crystal; symmetry; system; method; remark; result
KZnH3; Pm-3m; -; ML-r2SCAN meta-GGA; -; r2SCAN-calculated ε_inf 3.97
Au; -; dilute Ba impurity; ML-r2SCAN meta-GGA; -; heat of solution ΔH_sol from the pure element -0.27 eV
CrMnO(NbO4); Cc; -; ML-r²SCAN+U and HSE06; -; low-frequency dielectric constant 18.2
CuAl2VAs4; I-42m; -; ML-r²SCAN+rVV10; -; compression modulus 83 GPa
Pd3WCr2B12; Cmmm; -; ML-r2SCAN meta-GGA; -; compression modulus 251 GPa
Ba3Ir; Pm-3n; (310)-oriented surface; ML-r²SCAN+rVV10; -; E_surf 0.39 J/m²
amorphous Ge0.2Hf0.8O2/4H-SiC insulator-semiconductor interface; -; -; ML-r²SCAN with hybrid band edges; "a learned potential made the glass; this method failed a lab check"; electron injection barrier 0.89 eV
Sn0.0625Si0.9375/Ge0.53125Si0.46875 heterojunction, pseudomorphic on Si0.75Ge0.25(001); -; -; ML-HSE06+SOC; this method failed a lab check; ΔE_v (Si0.9375Sn0.0625 relative to Si0.46875Ge0.53125) -0.29 eV
ZrSiO4(100) (I4_1/amd) with a MgI2(0001) (P-3m1) overlayer; -; -; ML-r²SCAN+rVV10; this method failed a lab check; work of separation 0.27 J/m²
Rb2KMg2F7; I4/mmm; -; ML-PBE0; -; ΔE_f -3.32 eV per atom
CsAuCu2S2; C2/m; -; ML-r²SCAN+rVV10; -; hole effective mass 0.64 m_e
Sr2Ge2Bi; Pc; -; ML-r²SCAN+rVV10; -; estimated E_gap 0.00 eV